Machine-learning estimates for possibly hypothetical materials

## Ta-In-B glass (28 at.% In and 18 at.% B, balance Ta)
ML-r²SCAN results
remark: a learned potential made the glass
formation energy per atom (E_form): 0.08 eV/atom

## amorphous tantalum yttrium oxide (Y/(Ta+Y) = 0.32)
ML-r²SCAN+rVV10 results
remark: a learned potential made the glass
formation energy per atom (E_form): -3.30 eV/atom